Learned estimates of DFT results for materials that may not exist (not first-principles results).

ML-r2SCAN run on AlSbO4 [I41/a] finished: clamped-ion permittivity ε∞ computed with the r2SCAN functional = 4.03
ML-r2SCAN run on Mn [P4132], dilute Te solute finished: ΔH_sol (elemental solute reference) = 0.26 eV
ML-r2SCAN run on LaGaTe2 [R-3m] finished: E_form = -1.15 eV/atom
ML-r2SCAN run on Ba3Pd2O7 [I4/mmm] finished: predicted energy gap = 0.00 eV
ML-r2SCAN run on zirconium-phosphorus amorphous alloy (78 at.% Zr and 22 at.% P, ρ = 2.224 g/cm³) (remark: a learned potential made the glass) finished: static dielectric constant = 17.5
ML-r²SCANh run on K2ZrSnO5 [P-1] finished: static εr = 12.6
ML-r²SCAN+rVV10 run on a-Si23.4La13.3B3.6O34.6N25.1 (remark: a learned potential made the glass) finished: gravimetric density = 4.20 g/cm³
ML-r2SCAN run on PbFCl-type gadolinium oxychloride, at a temperature of 300 K finished: lattice contribution to thermal conductivity in the isotopically pure limit = 5.5 W/(m·K)
ML-HSE06 run on Pb4Te3I2 [C2/m] finished: predicted energy gap = 1.45 eV
ML-r²SCAN+rVV10 run on SrGaThN3 [C2/c] finished: shear modulus μ = 59 GPa
ML-r²SCAN, quasi-harmonic to first order run on MgB2O4 [R3] finished: αV/3 at 300 K (r2SCAN) = 3.9 ×10⁻⁶ K⁻¹
ML-r²SCAN+D3 run on amorphous germanium-arsenic-selenium (18 at.% Ge, 8 at.% As and 74 at.% Se) (remark: a learned potential made the glass) finished: energy of formation (E_form) = -0.09 eV/atom
ML-r²SCAN+rVV10 run on amorphous Se82Al18 oxide (remark: a learned potential made the glass) finished: Young modulus = 40.6 GPa
ML-HSE06 run on Mn3AlCr2B12 [I4/mmm] finished: predicted energy gap = 0.00 eV
ML-HSE06 with spin–orbit coupling run on In0.875Ga0.125As0.75Sb0.25/AlxGa1−xSb (x = 0.6875) heterojunction, coherently strained to (001)-oriented AlSb (remark: this method failed a lab check) finished: valence band offset ΔEv (positive if lower in Al0.6875Ga0.3125Sb) = -0.05 eV
ML-r2SCAN run on PaIr6Sn [C2] finished: shear modulus μ = 107 GPa
ML-r2SCAN run on amorphous SiO2/HfO2 with a mixed-oxide dipole layer (75% Cs, 25% Ce) (remark: a learned potential made the glass; this method failed a lab check; the HfO2 is largely crystalline) finished: Vt shift = -1.641 V
ML-r²SCAN+rVV10 with HSE06 band edges run on Pb (001)/LaScO3 (010) interface finished: ΦBn = 2.67 eV
ML-r2SCAN run on Ti4Nb4NiRh3 [Pm-3m] finished: compression modulus = 192 GPa
ML-HSE06 run on BWO [C2] finished: predicted energy gap = 3.48 eV
ML-r2SCAN run on ZrPd2Sn [Pnma] finished: compression modulus = 143 GPa
ML-r²SCAN+rVV10 with HSE06 band edges run on ZnRh2SnO6 [P2_1], N dopant on an O site (remark: further charges may be stable) finished: acceptor ionization energy (0/−1) = 1.41 eV
ML-r²SCAN+rVV10 run on monolayer ZrSe3 on In(001) finished: work per unit area to rigidly separate the interface = 0.81 J/m^2
ML-HSE06 with spin–orbit coupling run on In0.375Al0.625As0.375P0.625/Si0.875Ge0.03125Sn0.09375 heterojunction, coherently strained to (110)-oriented Si (remark: this method failed a lab check) finished: valence band offset ΔEv (positive if lower in Si0.875Ge0.03125Sn0.09375) = -0.48 eV
ML-r2SCAN run on amorphous Al58Hf35Si7 oxide (remark: a learned potential made the glass) finished: static dielectric constant = 11.7
ML-TASK run on LiSiC2 [I4_1/a] finished: predicted energy gap = 2.42 eV
ML-r²SCAN+rVV10 with HSE06 band edges run on AlB2-type YSi2 (10-10)/cubic GaN (110) stack (remark: this method failed a lab check) finished: ΦBn = 0.66 eV
ML-DD-RSH-CAM run on germanium(IV) sulfide [Fdd2], As dopant on a Ge site (remark: further charges may be stable) finished: ε(+1/0) − Ev = 2.35 eV
ML-r2SCAN run on largely disordered ScSr/Al2O3 gate stack, with 2 O/nm² at the interface (remark: a learned potential made the glass; this method failed a lab check) finished: effective work function (EWF) = 3.12 eV
ML-r²SCAN+rVV10 run on Ba3YSb3 (0 1 0) [C2/c] finished: E_vac − E_VBM = 3.42 eV
ML-r2SCAN run on Hf2Hg2Cl9F3 [R-3] finished: ε∞ = 3.18
ML-PBEsol run on Hf2U2Al9B6C3 [R-3m] finished: electron-phonon resistivity at 300 K = 40.2 μΩ·cm